Estimated by a model fitted to DFT

1. CsCl-type NdHg (110) on top of hexagonal LaCu₂ (101̄1): estimated r2SCAN+rVV10 work of separation (WoS) 1.9 J/m^2
2. hcp Tl (101̄1) on top of trigonal AgScSe₂ (101̄0): estimated r2SCAN+rVV10 (remark: this method failed a lab check: work of separation) work of separation (WoS) 0.6 J/m^2
3. tetragonal TiAl₃ (001) on top of hexagonal Ta₂AlC (0001): estimated r2SCAN+rVV10 work of separation (WoS) 4.9 J/m^2
4. P4/mmm MnPt(001) on P6/mmm ThNi2(10-11): estimated r2SCAN+rVV10 work of separation (WoS) 3.5 J/m^2
5. rock-salt HgPo (110) on top of cubic TiIr₃ (100): estimated r2SCAN+rVV10 work of separation (WoS) 3 J/m^2
6. orthorhombic PtO₂ (110) on top of tetragonal K₂PtCl₄ (001): estimated r2SCAN+rVV10 work of separation (WoS) 0.4 J/m^2
7. orthorhombic NiGe (001) on top of fcc Cu (111): estimated r2SCAN+rVV10 work of separation (WoS) 2.7 J/m^2
8. 413 MAX phase AlTi₄N₃ (0001) on top of tetragonal InPS₄ (100): estimated r2SCAN+rVV10 (remark: this method failed a lab check: work of separation) work of separation (WoS) 3.3 J/m^2
9. F-43m InSb(110) on Immm CsS(101): estimated r2SCAN+rVV10 work of separation (WoS) 0.3 J/m^2
10. Pb(001) on MoN(10−10) (δ-MoN structure): estimated r2SCAN+rVV10 (remark: this method has passed no lab check, and failed one on pairs that react) interfacial cleavage energy 1 J/m^2
11. P-31m Ta2N(10-10) on P6/mmm YCu5(10-10): estimated r2SCAN+rVV10 work of separation (WoS) 3.2 J/m^2
12. cubic Th₃P₄ (110) on top of cubic Li₂Se (110): estimated r2SCAN+rVV10 work of separation (WoS) 1 J/m^2
13. P4/mbm Nb3B2(111) on P21/c As2S3(010): estimated r2SCAN+rVV10 (remark: this method failed a lab check: work of separation) work of separation (WoS) 3.1 J/m^2
14. cubic CsCl (110) on top of rhombohedral RbHoS₂ (101̄4): estimated r2SCAN+rVV10 work of separation (WoS) 0.4 J/m^2
15. hcp Er (0001) on top of cubic LaRh₂ (111): estimated r2SCAN+rVV10 work of separation (WoS) 2.9 J/m^2
16. monoclinic As₂Te₃ (100) on top of tetragonal Sr₂TiO₄ (001): estimated r2SCAN+rVV10 work of separation (WoS) 0.2 J/m^2